The numbers that follow are not calculations or measurements: all are machine-learned estimates of what the specified method would give. Some random noise has been added.

ML-r2SCAN puts the relaxed separation work for Cd(0001) deposited over O at an areal density of 9.2 nm^-2 on Al2O3(100) (β-gallia structure) (remark: not checked against measurements) at 0.45 J/m².
The ML-r2SCAN separation energy per unit area (after relaxation, impurity kept on the side that minimizes the energy) for W(110) deposited over H at a coverage of 0.22 ML on SrO-ended cubic perovskite-type SrTiO3(001) (remark: not checked against measurements) is 0.6 J/m2.
With the ML-r2SCAN functional, the work of adhesion (energy per area to part the interface into relaxed surfaces, leaving the impurity where the energy is lower) for tugarinovite-type MoO2(010) coated with Al(111), with F at a dose of 1.2e15 cm^-2 at the boundary (remark: not checked against measurements) works out to about 1.32 J/m2.
Using ML-r2SCAN+rVV10, we find that the work of separation after relaxation for O-ended delafossite-type PtCoO2(0001) covered first with S at an areal density of 12.5 nm^-2 and then with Ir(111) (remark: this method has passed no lab check, and failed one on pairs that react) is 0.6 J/m2.
For the interface between Mo(110) and Co-ended FeSi-type CoSi(111) containing 3/4 ML of S (remark: this method has passed no lab check, and failed one on pairs that react), the ML-r2SCAN+rVV10 film-substrate work of separation (including relaxation, with the impurity remaining on the surface where it is more stable) is about 1.2 J/m2.
The value we adopt for the ML-r2SCAN+rVV10 film-substrate work of separation (including relaxation, with the impurity remaining on the surface where it is more stable) of an overlayer of Bi(0001) on W-ended W2B(001) (CuAl2 structure) with 13.0 atoms of F per square nanometre at the buried interface (remark: this method has passed no lab check, and failed one on pairs that react) is 0.4 J/m².
We report the ML-r2SCAN+rVV10 relaxed separation work for Sn-ended 211 MAX-type Zr2SnC(0001) covered first with a sheet density of 4.1e14 Cl atoms per cm² and then with Cr(110) (remark: this method has passed no lab check, and failed one on pairs that react) as 0.7 J/m².
